Machine-learning estimates, not calculations

Formula; Theory; Work of separation [J/m^2]
Cu2ZnSiTe4(110) with a CaS(100) overlayer; estimated r2SCAN+rVV10; 0.54